Properties predicted by machine learning

With ML-r2SCAN with HSE06 band edges, we obtain for the F$_{Te}$ defect in trigonal AgTaTeO$_{6}$ in P$\bar{3}$1c (remark: further charges may be stable) a charge-state transition level (-/0) referenced to the VBM of 0.76 eV. Calculations on Te on Zn's site in Zn4TeS3 in P-43m with ML-r2SCAN+rVV10 with HSE06 band edges (remark: further charges may be stable) yield a charge-state transition level (-/0) referenced to the VBM of 1.72 eV. Calculations on Ba on Sr's site in SrCa5O6 in C2/m with ML-DD-RSH-CAM (remark: further charges may be stable) yield a charge-state transition level (-/0) referenced to the VBM of 6.43 eV. With ML-DD-RSH-CAM, we obtain for the Cu$_{Al}$ defect in tetragonal CuAlO$_{2}$ in I$\bar{4}$2d (remark: further charges may be stable) a charge-state transition level (-/0) referenced to the VBM of 1.77 eV. With ML-PBE0, we obtain for the Fe$_{Sn}$ defect in tetragonal SnO$_{2}$ in P4$_{2}$/mnm (remark: further charges may be stable) a charge-state transition level (-/0) referenced to the VBM of 1.56 eV. With ML-r2SCAN with HSE06 band edges, we obtain for the Ti$_{Si}$ defect in hexagonal SiC in P6$_{3}$mc (remark: further charges may be stable) a charge-state transition level (-/0) referenced to the VBM of 3.04 eV. Calculations on the N$_{O}$ defect in rhombohedral Sr$_{3}$WO$_{6}$ in R$\bar{3}$ with ML-r2SCAN with HSE06 band edges (remark: further charges may be stable) yield a charge-state transition level (-/0) referenced to the VBM of 1.94 eV. With ML-DD-RSH-CAM, we obtain for Se on P's site in MgP2 in P43212 (remark: further charges may be stable) a charge-state transition level (-/0) referenced to the VBM of 1.89 eV. With ML-hybrid DFT (HSE06), we obtain for the Pr$_{Li}$ defect in antifluorite Li$_{2}$O (remark: further charges may be stable; 4f levels left out) a charge-state transition level (-/0) referenced to the VBM of 6.21 eV. Calculations on N on O's site in LiGaO2 in Cm with ML-hybrid DFT (HSE06) (remark: further charges may be stable) yield a charge-state transition level (-/0) referenced to the VBM of 2.55 eV. Calculations on the P$_{Se}$ defect in tetragonal AgNi$_{2}$InSe$_{4}$ in I$\bar{4}$2m with ML-r2SCAN+rVV10 with HSE06 band edges (remark: further charges may be stable) yield a charge-state transition level (-/0) referenced to the VBM of 0.61 eV. With ML-r2SCAN with HSE06 band edges, we obtain for the Te$_{Se}$ defect in tetragonal Cu$_{2}$ZnGeSe$_{4}$ in I$\bar{4}$2m (remark: further charges may be stable) a charge-state transition level (-/0) referenced to the VBM of 1.12 eV. Calculations on the Nb$_{W}$ defect in rhombohedral WS$_{2}$ in R3m with ML-hybrid DFT (HSE06) (remark: further charges may be stable) yield a charge-state transition level (-/0) referenced to the VBM of 0.08 eV. Calculations on the H$_{i}$ defect in triclinic ZnBi$_{2}$Pb$_{3}$O$_{9}$ in P$\bar{1}$ with ML-DD-RSH-CAM (remark: further charges may be stable) yield a charge-state transition level (-/0) referenced to the VBM of 2.56 eV. Calculations on the N$_{i}$ defect in orthorhombic Ba$_{2}$VN$_{3}$ in Cmce with ML-DD-RSH-CAM (remark: further charges may be stable) yield a charge-state transition level (-/0) referenced to the VBM of 2.00 eV. With ML-r2SCAN with HSE06 band edges, we obtain for N on S's site in Rb2Ce2HfS6 in C2/m (remark: further charges may be stable) a charge-state transition level (-/0) referenced to the VBM of 1.15 eV. Calculations on Zn vacancy in BeZnP4 in C2221 with ML-DD-RSH-CAM (remark: further charges may be stable) yield a charge-state transition level (-/0) referenced to the VBM of 0.47 eV. Calculations on the Sc$_{B}$ defect in triclinic AgSc$_{7}$B$_{24}$O$_{48}$ in P1 with ML-hybrid DFT (HSE06) (remark: further charges may be stable) yield a charge-state transition level (-/0) referenced to the VBM of 2.61 eV. Calculations on the N$_{O}$ defect in tetragonal K$_{3}$LiNb$_{4}$O$_{12}$ in P4mm with ML-hybrid DFT (HSE06) (remark: further charges may be stable) yield a charge-state transition level (-/0) referenced to the VBM of 1.49 eV. Calculations on Li on Zn's site in ZnGeP2 in I-42d with ML-hybrid DFT (HSE06) (remark: further charges may be stable) yield a charge-state transition level (-/0) referenced to the VBM of 0.03 eV. With ML-hybrid DFT (HSE06), we obtain for Sc on Bi's site in Cs3Bi2Br9 in P-3m1 (remark: further charges may be stable) a charge-state transition level (-/0) referenced to the VBM of 3.09 eV. With ML-hybrid DFT (HSE06), we obtain for C on O's site in KSrTiTaO6 in F-43m (remark: further charges may be stable) a charge-state transition level (-/0) referenced to the VBM of 2.55 eV. With ML-hybrid DFT (HSE06), we obtain for the F$_{Te}$ defect in monoclinic AgGaTeSe in Cc (remark: further charges may be stable) a charge-state transition level (-/0) referenced to the VBM of 0.90 eV. With ML-hybrid DFT (HSE06), we obtain for the S$_{Te}$ defect in orthorhombic MgTe$_{2}$O$_{5}$ in Pbcn (remark: further charges may be stable) a charge-state transition level (-/0) referenced to the VBM of 2.58 eV.